# Neural-network predictions (not first-principles results)

[ML-r2SCAN] ScAs contact to ZnO(0001): interfacial energy σ = -2.6 J m-2
[ML-r2SCAN] amorphous Ge33Si37Te16S14 (remark: a learned potential made the glass): total dielectric constant (electronic + ionic) = 17
[ML-r²SCAN+rVV10] C2 Cd1 N2 O2 [P3̄m1]: predicted VBM–CBM gap = 4.0 eV
[ML-r²SCAN with HSE06's shift] amorphous As7Se80Ag13 (remark: a learned potential made the glass; this method failed a lab check): predicted Tauc gap = 0.9 eV